Na3TiF7 (space group P4/mbm) was studied in ML-r²SCAN, where its ε$_{s}$ equals 8.6.